Estimates, from a fitted model

# ML-estimated bandgap [eV]; ML-estimated Vickers hardness H_V [GPa]; ML-estimated volume per atom [Å³]; ML-estimated thermal conductivity [W/(m K)]; ML-estimated static relative permittivity
Sr$_{0.3}$Pb$_{0.7}$S 1.62, 1.3, 26, 0.97, 56
Mg$_3$N$_{1.2}$O$_{0.8}$ 3.58, 12, 11.2, 8.9, 13.1
V0.05Sb0.95PO3 2.45, 4.1, 15.8, 2.37, 10.7
DyRe$_3$H$_6$O$_{15}$ 3.66, 2.7, 12.9, 1.61, 7.0
LaSb$_{2.76}$As$_{0.24}$O$_9$ 3.57, 7.0, 13.2, 3.92, 13.9
In0.85Y0.15TaO4 4.65, 8, 11.9, 3.50, 25.9
Cs12YFe5O13 2.38, 2.1, 24, 0.81, 10.6
Ba(BeP)$_2$ 1.17, 5.3, 18.3, 4.01, 19.2
MgHgSe$_2$O$_6$ 4.29, 3.1, 14.1, 1.43, 8.7
Zn$_{0.03}$Cd$_{0.97}$O 2.51, 4.0, 12.9, 5.8, 18.9
Sr$_{0.94}$Ba$_{0.06}$Ag$_2$SiTe$_4$ 1.15, 1.5, 30, 0.496, 14.2
TlTaS$_{2.3}$Se$_{0.7}$ 0.70, 1.3, 24, 0.84, 45.8
Sr2SiTe2O2 2.32, 3.2, 24, 1.45, 10.7
NbPbRh 0.64, 4.3, 19.9, 5.7, 37.5
Rb$_6$NaCd$_4$Cl$_{15}$ 4.96, 0.51, 29, 0.80, 8.5
LiVSrO$_4$ 3.55, 4.4, 13.4, 2.71, 9.8
In$_{0.03}$Ga$_{0.97}$N 3.14, 15, 11.6, 59, 9.9
Cs$_3$Y$_2$H$_9$ 4.02, 1.8, 20, 2.13, 10.7
Na$_4$Si$_2$HgSe$_6$ 2.44, 1.5, 26, 0.483, 10.1
Mg$_{0.9}$Ca$_{0.1}$O 7.33, 9, 9.8, 10.7, 11.1
VNi2HO5 2.31, 6.7, 10.3, 4.35, 8.0
TaO(AsO$_4$) 4.28, 6.7, 14.6, 5.9, 13.4
GaSb$_{0.98}$As$_{0.02}$ 0.66, 4.4, 28, 19.2, 15.7
CuBrCl 1.84, 0.8, 24, 1.71, 6.7